Estimates, from a fitted model

# ML-estimated band gap energy [eV]; ML-estimated formation enthalpy [eV/atom]; ML-estimated static dielectric constant; ML-estimated ε_∞; ML-estimated thermal conductivity [W m⁻¹ K⁻¹]
Ag2SnP2: 0.85 -0.07 20.1 15 9.1
Be1.95Zn0.05SiO4: 8.26 -3.13 5.9 2.7 15.4
BiSCl0.04I0.96: 1.59 -0.41 44.6 10 0.71
H4Se0.3S0.7O5: 6.08 -1.14 5.3 2.3 1.23
Al0.9Ga0.1N: 5.67 -1.55 9.3 4.2 27.7
CaMg4Si5O15: 7.90 -3.25 7.4 2.6 4.16
LiZn7P5: 1.47 -0.41 16.6 10 3.34
CrHgTeO6: 2.12 -1.33 14.8 5.0 2.94